Estimates for ideal, clean interfaces

compound & functional & remark & ideal work of separation [J m-2] \\
\hline
Pm$\bar{3}$m LaMg(110) deposited on P6/mmm YGa$_2$(10$\bar{1}$1) & ML-predicted r2SCAN+rVV10 & - & 2 \\
Fe(110) on Al2SiO5(001) (andalusite structure) & ML-predicted r2SCAN+rVV10 & this method failed a lab check: a work of adhesion's change between two substrates & 1 \\
Pm-3m HfIr3(111) on P63/mmc V2AlC(0001) & ML-predicted r2SCAN+rVV10 & - & 6.6 \\
P6$_3$/mmc zirconium(10$\bar{1}$0) deposited on Cmc2$_1$ disilicon dinitride oxide (110) & ML-predicted r2SCAN+rVV10 & this method failed a lab check: work of separation & 3.1 \\
P4/mmm FePt(100) on C2/m TaTe2(20-1) & ML-predicted r2SCAN+rVV10 & - & 1.6 \\
lead(001)/rock salt-structured tantalum carbide (110) interface & ML-predicted r2SCAN+rVV10 & this method has passed no lab check, and failed one on pairs that react & 2.1 \\
Im$\bar{3}$m potassium(110) deposited on P4/mmm PdHg(110) & ML-predicted r2SCAN+rVV10 & - & 1.1 \\
Ca(001) on N-ended TaN(11−21) (ε-TaN structure) & ML-predicted r2SCAN+rVV10 & this method has passed no lab check, and failed one on pairs that react & 2.4 \\